Output of a DFT surrogate for materials that may not exist

When the Sr5Ge3/germanium(110) interface is calculated with ML-DFT-r2SCAN, the energy per unit interface area is 0.24 J/m2.

We ran ML-DD-RSH-CAM on a tellurium-on-indium antisite (Te_In) in monoclinic Y3In6GaTe3S12 (Cc) (remark: further charges may be stable) and found that its acceptor ionization energy (-/0) is 1.44 eV.

When P4132 Ta3Al2C(100) on R-3c CaCO3(10-14) is calculated with ML-r2SCAN+rVV10 (remark: this method failed a lab check), the interface separation energy is 1.27 J/m2.

We ran ML-DFT-r2SCAN on rhombohedral Ag8SF6 (R-3) and found that its high-frequency dielectric constant ε_∞ is 5.89.

We ran ML-r2SCAN+rVV10 with HSE06 band edges on lithium on the cadmium site (Li_Cd) in cubic cadmium(II) selenide (CdSe) (F-43m) (at the defect's most favorable μ limit) (remark: further charges may be stable) and found that its defect formation energy at mid-gap is 0.37 eV.

We ran ML-r2SCAN+rVV10 with HSE06 band edges on ruthenium(0001) on a Sn-terminated calcium stannate (010) substrate and found that its Schottky barrier Φ_n is 1.43 eV.

When In0.0625Al0.9375P/GaAs on In0.5625Ga0.4375As(001) is calculated with ML-HSE06+SOC (remark: this method failed a lab check), the E_v(In0.0625Al0.9375P) - E_v(GaAs) is -0.76 eV.

We ran ML-r2SCAN+rVV10 on bilayer Ni2NSe2 (remark: this method failed a lab check) and found that its separation work is 0.359 J/m2.